# Machine-learning estimates for known or invented materials

We ran ML-DFT (r2SCAN) on Zr2VC2 in R-3m and found that its imaginary part of the interband dielectric function at 0.75 eV is 35.3.
When Ca6IrTe2 in P-62m, #189 is calculated with ML-r2SCAN+rVV10, the imaginary part of the interband dielectric function at 0.75 eV is 17.3.
When Ca24Al11In2Rh28 in Pmmm, #47 is calculated with ML-DFT (r2SCAN), the imaginary part of the interband dielectric function at 0.75 eV is 45.8.
When CaZr4P5 in R-3m, #166 is calculated with ML-r2SCAN+rVV10, the imaginary part of the interband dielectric function at 0.75 eV is 22.8.